At the ML model of a dielectric-dependent hybrid+SOC level, the BaxCa1−xZrO3 (x = 0.5)/potassium niobate interface on AgNbO3(001) (remark: this method failed a lab check) shows an Ev(Ba0.5Ca0.5ZrO3) - Ev(KNbO3) of -0.3 eV.
At the ML model of a dielectric-dependent hybrid+SOC level, the KNbxSb1−xO3 (x = 0.75)/KTaxSb1−xO3 (x = 0.5) interface on PbTiO3(001) (remark: this method failed a lab check) shows an Ev(KNb0.75Sb0.25O3) - Ev(KTa0.5Sb0.5O3) of 0.3 eV.
According to an ML model of a dielectric-dependent hybrid+SOC, the lead hafnate/sodium niobate interface on NdScO3(001) (remark: this method failed a lab check) has an Ev(PbHfO3) - Ev(NaNbO3) of 0.7 eV.
According to an ML model of a dielectric-dependent hybrid+SOC, the LaGaxY1−xO3 (x = 0.25)/silver niobate interface on SrTiO3(001) (remark: this method failed a lab check) has an Ev(LaGa0.25Y0.75O3) - Ev(AgNbO3) of -0.9 eV.
At the ML model of a dielectric-dependent hybrid+SOC level, the β-(AlxGa1−x)2O3 (x = 0.375)/β-AlxIn1−xGaO3 (x = 0.75) interface on β-In0.25Ga1.75O3(001) (remark: this method failed a lab check) shows an Ev(β-Al0.75Ga1.25O3) - Ev(β-Al0.75In0.25GaO3) of 0.0 eV.
At the ML model of a dielectric-dependent hybrid+SOC level, the lead zirconate/Sr0.5Pb0.5Sn0.75Ge0.25O3 interface on NdGaO3(001) (remark: this method failed a lab check) shows an Ev(PbZrO3) - Ev(Sr0.5Pb0.5Sn0.75Ge0.25O3) of 0.4 eV.
At the ML model of a dielectric-dependent hybrid+SOC level, the strontium zirconate/NaTaxSb1−xO3 (x = 0.5) interface on AgNbO3(001) (remark: this method failed a lab check) shows an Ev(SrZrO3) - Ev(NaTa0.5Sb0.5O3) of 0.2 eV.
At the ML model of a dielectric-dependent hybrid+SOC level, β-Al0.5In0.25Ga1.25O3/β-In0.5Ga1.5O3 on β-Al0.5In0.5GaO3(010) (remark: this method failed a lab check) shows an Ev(β-Al0.5In0.25Ga1.25O3) - Ev(β-In0.5Ga1.5O3) of 0.1 eV.
According to an ML model of a dielectric-dependent hybrid+SOC, the LaAlxSc1−xO3 (x = 0.75)/KxAg1−xTaO3 (x = 0.5) interface on PbTiO3(001) (remark: this method failed a lab check) has an Ev(LaAl0.75Sc0.25O3) - Ev(K0.5Ag0.5TaO3) of -0.2 eV.
At the ML model of a dielectric-dependent hybrid+SOC level, the β-AlInxGa1−xO3 (x = 0.5)/β-Al0.5In0.25Ga1.25O3 interface on β-Ga2O3(010) (remark: this method failed a lab check) shows an Ev(β-AlIn0.5Ga0.5O3) - Ev(β-Al0.5In0.25Ga1.25O3) of -0.1 eV.
At the ML model of a dielectric-dependent hybrid+SOC level, the potassium tantalate/Sr0.5Pb0.5Hf0.75Ge0.25O3 interface on SrTiO3(001) (remark: this method failed a lab check) shows an Ev(KTaO3) - Ev(Sr0.5Pb0.5Hf0.75Ge0.25O3) of -1.2 eV.
At the ML model of a dielectric-dependent hybrid+SOC level, the SrZrxTi1−xO3 (x = 0.5)/sodium antimonate interface on SrSnO3(001) (remark: this method failed a lab check) shows an Ev(SrZr0.5Ti0.5O3) - Ev(NaSbO3) of 0.3 eV.